## Cu2O(111) [Pn-3m] covered by YB12(100) [Fm-3m], coincidence cell 2
ML-r2SCAN+rVV10 results
remark: this method failed a lab check
ideal work of separation (W_sep): 2.78 J/m2

## Cu3Au(111) on MgCO3(10−14) (calcite structure)
ML-r2SCAN+rVV10 results
remark: this method failed a lab check
separation work: 0.48 J/m2